an ML model of a dielectric-dependent hybrid + SOC gives the Ca0.5Sr0.5SnO3/SrTi0.25Sn0.75O3 heterojunction, (001) orientation, at the in-plane lattice constant of LaAlO3 (remark: this method failed a lab check) a valence band lineup (Sr0.5Ca0.5SnO3 measured from SrSn0.75Ti0.25O3) of -0.22 eV.

an ML model of a dielectric-dependent hybrid + SOC predicts that LaAl0.75Lu0.25O3/KTa0.5Nb0.5O3 on SrTiO3(001) (remark: this method failed a lab check) has a valence band lineup (LaAl0.75Lu0.25O3 measured from KTa0.5Nb0.5O3) of 0.31 eV.

an ML model of a dielectric-dependent hybrid + SOC gives the AgTaO3/K0.5Na0.5Ta0.75Nb0.25O3 heterojunction, (001) orientation, at the in-plane lattice constant of KTaO3 (remark: this method failed a lab check) a valence band lineup (AgTaO3 measured from K0.5Na0.5Ta0.75Nb0.25O3) of 0.55 eV.

an ML model of a dielectric-dependent hybrid + SOC predicts that the KTaO3/Na0.5K0.5TaO3 heterojunction, (001) orientation, at the in-plane lattice constant of LaScO3 (remark: this method failed a lab check) has a valence band lineup (KTaO3 measured from K0.5Na0.5TaO3) of -0.01 eV.

an ML model of a dielectric-dependent hybrid + SOC predicts that the YScO3/NaSbO3 heterojunction, (001) orientation, at the in-plane lattice constant of NaTa0.5Sb0.5O3 (remark: this method failed a lab check) has a valence band lineup (YScO3 measured from NaSbO3) of 1.00 eV.

an ML model of a dielectric-dependent hybrid + SOC predicts that BaSnO3/KTaO3 on BiSc0.75In0.25O3(001) (remark: this method failed a lab check) has a valence band lineup (BaSnO3 measured from KTaO3) of -0.42 eV.

an ML model of a dielectric-dependent hybrid + SOC predicts that SrSnO3/BiYO3 on Ba0.5Pb0.5TiO3(001) (remark: this method failed a lab check) has a valence band lineup (SrSnO3 measured from BiYO3) of -1.86 eV.

an ML model of a dielectric-dependent hybrid + SOC predicts that AgSbSe3/Ca0.5Pb0.5Sn0.5Ti0.5O3 on KTa0.25Sb0.75O3(001) (remark: this method failed a lab check) has a valence band lineup (AgSbSe3 measured from Ca0.5Pb0.5Sn0.5Ti0.5O3) of -0.41 eV.

an ML model of a dielectric-dependent hybrid + SOC gives the Na0.5K0.5NbO3/LaScO3 heterojunction, (001) orientation, at the in-plane lattice constant of KTaO3 (remark: this method failed a lab check) a valence band lineup (K0.5Na0.5NbO3 measured from LaScO3) of 0.08 eV.

an ML model of a dielectric-dependent hybrid + SOC gives the La0.5Bi0.5Ga0.5Sc0.5O3/Ba0.5Pb0.5Sn0.25Ti0.75O3 heterojunction, (001) orientation, at the in-plane lattice constant of K0.5Ag0.5NbO3 (remark: this method failed a lab check) a valence band lineup (La0.5Bi0.5Ga0.5Sc0.5O3 measured from Ba0.5Pb0.5Sn0.25Ti0.75O3) of 0.25 eV.

an ML model of a dielectric-dependent hybrid + SOC gives the β-Ga1.75In0.25O3/β-Al1.25In0.25Ga0.5O3 heterojunction, (001) orientation, at the in-plane lattice constant of β-In0.25Ga1.75O3 (remark: this method failed a lab check) a valence band lineup (β-In0.25Ga1.75O3 measured from β-Al1.25In0.25Ga0.5O3) of 0.20 eV.

an ML model of a dielectric-dependent hybrid + SOC gives the CaSnO3/Sr0.5Ba0.5TiO3 heterojunction, (001) orientation, at the in-plane lattice constant of LaAl0.25Sc0.75O3 (remark: this method failed a lab check) a valence band lineup (CaSnO3 measured from Ba0.5Sr0.5TiO3) of -1.11 eV.